LiSr2AlSb2H2(113) (P-4m2) by ML-DFT (r2SCAN) -> γ_surf 0.63 J/m²
K0.5Na0.5Ta0.75Nb0.25O3–Pb0.5Ba0.5TiO3 heterointerface on PbZr0.5Sn0.5O3(001) by an ML model of a dielectric-dependent hybrid with spin–orbit coupling (remark: this method failed a lab check) -> conduction band lineup (second layer measured from the first layer) -0.20 eV